Machine-learning estimates, not calculations

Q: What does surrogate r²SCAN+rVV10 give for the interface between Mo (110) and MgF2 (100) (rutile structure) (remark: this method failed a lab check: a work of adhesion's change between two substrates)?
A: The work of interfacial separation per unit area is 0.62 J m-2.

Task: estimate the surrogate r²SCAN+rVV10 result for tetragonal SnO2 (100) with an orthorhombic CaBr2 (110) overlayer.
Answer: interface separation energy 0.77 J m-2

Q: What does surrogate r²SCAN+rVV10 give for I4/mcm Ta5Si3(211) on P4/nmm LaOF(101) (remark: this method failed a lab check: work of separation)?
A: The interface separation energy is 1.5 J m-2.

Q: What does surrogate r²SCAN+rVV10 give for post-perovskite CaPtO3 (011) with a bcc Cs (100) overlayer (remark: this method failed a lab check: work of separation)?
A: The interface separation energy is 1.9 J m-2.

Q: What does surrogate r²SCAN+rVV10 give for CsCl-type HoRh (100) with an orthorhombic Hf3AlN (010) overlayer?
A: The interface separation energy is 4.84 J m-2.

Task: estimate the surrogate r²SCAN+rVV10 result for bcc Cr (110) with a cubic AcH2 (110) overlayer.
Answer: interface separation energy 1.77 J m-2

Q: What does surrogate r²SCAN+rVV10 give for the interface between Pt (001) and BaO-terminated BaTiO3 (001) (cubic perovskite structure) (remark: this method failed a lab check: a work of adhesion's change between two substrates)?
A: The work of interfacial separation per unit area is 0.93 J m-2.

Q: What does surrogate r²SCAN+rVV10 give for tetragonal AgGaSe2 (101) with a stannite-type Cu2CdGeTe4 (001) overlayer?
A: The interface separation energy is 0.44 J m-2.

Task: estimate the surrogate r²SCAN+rVV10 result for rhombohedral perovskite LaCuO3 (10-14) with a cubic NbN (100) overlayer.
Answer: interface separation energy 4.42 J m-2

Task: estimate the surrogate r²SCAN+rVV10 result for rhombohedral RbTbSe2 (0001) with a cubic HoTe (100) overlayer (remark: this method failed a lab check: work of separation).
Answer: interface separation energy 0.23 J m-2

Q: What does surrogate r²SCAN+rVV10 give for cubic RhSi (110) with an ε-Cu15Si4 (110) overlayer?
A: The interface separation energy is 2.94 J m-2.

Task: estimate the surrogate r²SCAN+rVV10 result for orthorhombic SrSn (010) with a face-centered cubic Ag (110) overlayer.
Answer: interface separation energy 1.2 J m-2